Estimated by a model fitted to DFT

β-Si3N4, substitutional Si on the N site as a nearest neighbour of substitutional Nb on the Si site / ML-predicted HSE06 (remark: shallow levels aren't counted) / E(+4/+3) − E_VBM: 0.38 eV
h-BN [P63/mmc], H interstitial next to the Nb-on-B substitution / ML-predicted HSE06 (remark: shallow levels aren't counted) / E(+3/+1) − E_VBM: 0.55 eV
theta-Al2O3, complex of a Li interstitial and a Mn interstitial / estimated HSE06 (remark: shallow levels aren't counted) / (+3/+2) level measured from the valence band maximum: 2.24 eV
rutile (TiO2), Cr_i defect with a single Li interstitial as its nearest neighbour / ML-HSE06 (remark: shallow levels aren't counted) / transition level above valence band (+3/+2): 2.34 eV
monoclinic HfO2, N interstitial immediately neighbouring a single Hf vacancy / ML-HSE06 (remark: shallow levels aren't counted) / ε(+3/+1) referenced to the valence band edge: 0.93 eV
HfZrO4 [Pc], interstitial Li beside La on the Zr site, an ordered alloy / surrogate HSE06 (remark: shallow levels aren't counted) / ε(0/-2) referenced to the valence band edge: 5.24 eV
zinc-blende SiC, N on the C sublattice in the first coordination shell of Te substituting for Si / estimated HSE06 (remark: shallow levels aren't counted) / +2/+1 level relative to the VBM: 1.34 eV
diamond-cubic Ge, zinc atom occupying a germanium site beside an In_Ge substitution / estimated HSE06 (remark: shallow levels aren't counted) / transition level above valence band (-2/-3): 0.61 eV
bixbyite Y2O3, P substituting for Y as a nearest neighbour of a single Cu atom replacing Y / surrogate HSE06 (remark: shallow levels aren't counted) / thermodynamic +3/+2 level above the valence band: 0.23 eV
alpha-quartz SiO2 [P3221], C interstitial in the first coordination shell of Te at a site normally held by O / surrogate HSE06 (remark: shallow levels aren't counted) / ε(0/-1) − E_V: 5.62 eV
baddeleyite (ZrO2), K interstitial directly beside one Nb atom in place of a host Zr atom / estimated HSE06 (remark: shallow levels aren't counted) / transition level above valence band (+2/+1): 3.59 eV
wurtzite AlN, substitutional Ga on the Al sublattice paired with an extra, interstitial H atom / surrogate HSE06 (remark: shallow levels aren't counted) / position of the +1/-1 level above the VBM: 3.28 eV
monoclinic Ga2O3, Ca on Ga's site next to Ni on Ga's site / estimated HSE06 (remark: shallow levels aren't counted) / transition level above valence band (+1/0): 0.73 eV
ZnTe [F-43m], P_Zn-Sc_Zn pair / ML-estimated HSE06 (remark: shallow levels aren't counted) / +2/0 level, VBM-referenced: 0.89 eV
zinc-blende InP, As on In's site next to interstitial Mn / estimated HSE06 (remark: shallow levels aren't counted) / transition level for +2/+1 relative to the VBM: 0.38 eV
rhombohedral LaAlO3 [R-3c], B_La-V_Al pair / ML-HSE06 (remark: shallow levels aren't counted) / (0/-1) level measured from the valence band maximum: 1.16 eV